Estimated by a model fitted to DFT

InGaZnO4 [P2/m, No. 10], barium–lithium complex (BaGa–LiIn), an ordered alloy | ML-estimated hybrid DFT (HSE06) (remark: shallow levels aren't counted) | transition level above valence band (-2/-3) 2.21 eV
3C-SiC, vacancy-assisted diffusion of substitutional strontium on carbon sites, neutral charge state | surrogate DFT (r2SCAN) | migration barrier 4.51 eV
β-Si3N4, boron–rhenium complex (BSi–ReSi) | ML-hybrid DFT (HSE06) | binding energy (positive if they attract) (B_Si(-1) + Re_Si(-2) → B_Si–Re_Si(-3)) -0.72 eV
zinc-blende GaSb [F-43m], Cu on Ga's site next to Mg on Ga's site | ML-predicted hybrid DFT (HSE06) | binding energy (positive if they attract) (between neutral defects) 0.1 eV
quartz-type GeO2, beryllium–copper complex (Be_i–Cu_i) | surrogate hybrid DFT (HSE06) (remark: shallow levels aren't counted) | transition level above valence band (+1/-1) 5.37 eV
monoclinic HfO2 [P21/c, No. 14], complex formed by carbon substituting for oxygen and an interstitial vanadium atom | ML-hybrid DFT (HSE06) | binding energy (positive if they attract) (C_O(-1) + vanadium_i(+2) → C_O–vanadium_i(+1)) 2.75 eV
alpha-quartz SiO2 [P3221, No. 154], fluorine–yttrium complex (FO–YSi) | surrogate hybrid DFT (HSE06) (remark: shallow levels aren't counted) | transition level above valence band (0/-2) 6.52 eV
zircon (ZrSiO4), tellurium–vacancy complex (TeO–VO) | surrogate hybrid DFT (HSE06) (remark: shallow levels aren't counted) | transition level above valence band (+2/0) 3.66 eV
cubic Y2O3 [Ia-3], Sc on Y's site next to Si on O's site | ML-predicted hybrid DFT (HSE06) (remark: shallow levels aren't counted) | transition level above valence band (+6/+4) 1.95 eV
orthorhombic Si2N2O, Ga_i diffusion, 3+ charge state | ML-estimated DFT (r2SCAN) | migration barrier 0.73 eV
zinc-blende CdTe [F-43m], Ti on Cd's site next to interstitial H | ML-hybrid DFT (HSE06) (remark: shallow levels aren't counted) | transition level above valence band (+3/+1) 0.34 eV
MgO [Fm-3m], Y migration by the vacancy mechanism, rock-salt, on Mg's site, paired with a vacancy of Mg, charge -1 | surrogate DFT (r2SCAN) | migration barrier 2.72 eV
Ge, arsenic–zinc complex (AsGe–ZnGe) | ML-hybrid DFT (HSE06) | binding energy (positive if they attract) (Fermi level at mid-gap) 0.87 eV
monoclinic ZrO2 [P21/c, No. 14], sodium–niobium complex (NaZr–NbZr) | ML-predicted hybrid DFT (HSE06) | binding energy (positive if they attract) (Na_Zr(-3) + Nb_Zr(-1) → Na_Zr–Nb_Zr(-4)) -0.49 eV
zinc-blende InP [F-43m], Y on In's site next to a vacancy of In | ML-estimated hybrid DFT (HSE06) | binding energy (positive if they attract) (Fermi level at mid-gap) 0.22 eV
rutile (TiO2), fluorine–strontium complex (FO–SrTi) | estimated hybrid DFT (HSE06) | binding energy (positive if they attract) (F_O(+1) + Sr_Ti(-2) → F_O–Sr_Ti(-1)) 0.31 eV